Surrogate-model predictions

ML-estimated r2SCAN+rVV10 run on cubic gold(110) covered by hexagonal Nb₅N₆(101̄2) finished: work of separation = 1.9 J/m²
ML-estimated r2SCAN+rVV10 run on tetragonal silver gallium sulfide (101) covered by monoclinic Ni₃Sn₄(001) (remark: this method failed a lab check: work of separation) finished: work of separation = 1.1 J/m²
ML-estimated r2SCAN+rVV10 run on trigonal thulium oxysulfide (0001) covered by tetragonal ditantalum boride (211) (remark: this method failed a lab check: work of separation) finished: work of separation = 2.6 J/m²
ML-estimated r2SCAN+rVV10 run on cubic cobalt(111) covered by hexagonal titanium monoselenide (101̄0) finished: work of separation = 2.7 J/m²
ML-estimated r2SCAN+rVV10 run on cubic cobalt(100) covered by tetragonal indium bismuthide (001) finished: work of separation = 1.7 J/m²
ML-estimated r2SCAN+rVV10 run on P63/mmc V2AlC(10-10) on P42/nmc HgI2(001) (remark: this method failed a lab check: work of separation) finished: work of separation = 0.9 J/m²
ML-estimated r2SCAN+rVV10 run on monoclinic gadolinium tantalate (001) covered by rhombohedral gallium oxide (011̄2) finished: work of separation = 2.3 J/m²
ML-estimated r2SCAN+rVV10 run on tetragonal ditantalum boride (101) covered by tantalum nitride (101̄0) (P6̄2m) finished: work of separation = 5.3 J/m²
ML-estimated r2SCAN+rVV10 run on P63mc PbI2(0001) on P-4m2 AlInAs2(100) [zincblende (110)] finished: work of separation = 0.2 J/m²
ML-estimated r2SCAN+rVV10 run on orthorhombic niobium monoboride (010) covered by cubic SmRh(110) finished: work of separation = 3.6 J/m²
ML-estimated r2SCAN+rVV10 run on cubic lithium telluride (111) covered by hexagonal terbium(0001) (remark: this method failed a lab check: work of separation) finished: work of separation = 1 J/m²
ML-estimated r2SCAN+rVV10 run on hexagonal magnesium(0001) covered by hexagonal lutetium(0001) finished: work of separation = 2 J/m²
ML-estimated r2SCAN+rVV10 run on cubic cadmium fluoride (111) covered by hexagonal Sr₃GaN₃(0001) finished: work of separation = 1.5 J/m²
ML-estimated r2SCAN+rVV10 run on lanthanum(111) deposited on Ta-terminated ditantalum boride (001) (remark: this method has passed no lab check, and failed one on pairs that react) finished: work of separation = 2.8 J/m²
ML-estimated r2SCAN+rVV10 run on P4/mcc TaTe4(110) on P63/mmc MoTe2(0001) (remark: this method failed a lab check: work of separation) finished: work of separation = 0.2 J/m²
ML-estimated r2SCAN+rVV10 run on Fm-3m Cs2PtCl6(100) on Ia-3 Lu2O3(100) finished: work of separation = 0.9 J/m²
ML-estimated r2SCAN+rVV10 run on cubic scandium fluoride (110) covered by orthorhombic magnesium heptaboride (010) finished: work of separation = 1.5 J/m²
ML-estimated r2SCAN+rVV10 run on orthorhombic dicobalt silicide (101) covered by orthorhombic dimolybdenum carbide (010) finished: work of separation = 5 J/m²
ML-estimated r2SCAN+rVV10 run on cubic vanadium(110) covered by tetragonal tin(100) finished: work of separation = 3 J/m²
ML-estimated r2SCAN+rVV10 run on cubic gold(111) covered by hexagonal technetium(0001) finished: work of separation = 3.4 J/m²
ML-estimated r2SCAN+rVV10 run on I-42d CdGeAs2(110) on I-42d ZnSnAs2(110) finished: work of separation = 1.5 J/m²
ML-estimated r2SCAN+rVV10 run on orthorhombic RbO(011) covered by cubic boron phosphide (110) finished: work of separation = 0.5 J/m²
ML-estimated r2SCAN+rVV10 run on lanthanum(001) deposited on Sr-terminated strontium stannate (010) (remark: this method failed a lab check: a work of adhesion's change between two substrates) finished: work of separation = 1.3 J/m²
ML-estimated r2SCAN+rVV10 run on cubic iron monosilicide (100) covered by orthorhombic titanium monoboride (001) (remark: this method failed a lab check: work of separation) finished: work of separation = 4.4 J/m²
ML-estimated r2SCAN+rVV10 run on titanium aluminide (101) deposited on SrO-terminated strontium titanate (001) (remark: this method failed a lab check: a work of adhesion's change between two substrates) finished: work of separation = 1 J/m²
ML-estimated r2SCAN+rVV10 run on hexagonal titanium(101̄1) covered by cubic PrCd(111) finished: work of separation = 2.7 J/m²
ML-estimated r2SCAN+rVV10 run on orthorhombic Y₃Ge₄(001) covered by rhombohedral antimony(0001) finished: work of separation = 0.9 J/m²
ML-estimated r2SCAN+rVV10 run on tetragonal silver aluminum telluride (101) covered by hexagonal Ti₂InN(101̄0) (remark: this method failed a lab check: work of separation) finished: work of separation = 0.9 J/m²
ML-estimated r2SCAN+rVV10 run on cubic ytterbium(100) covered by cubic ZrIr₃(100) finished: work of separation = 3.4 J/m²
ML-estimated r2SCAN+rVV10 run on hexagonal titanium silicon carbide (0001) covered by cubic PrCd(111) finished: work of separation = 3.4 J/m²
ML-estimated r2SCAN+rVV10 run on tetragonal silver gallium selenide (101) covered by tetragonal CoGa₃(001) (remark: this method failed a lab check: work of separation) finished: work of separation = 1.3 J/m²
ML-estimated r2SCAN+rVV10 run on CoAl(110) on HfSi2(101) (C49 structure) (remark: this method has passed no lab check, and failed one on pairs that react) finished: work of separation = 3.2 J/m²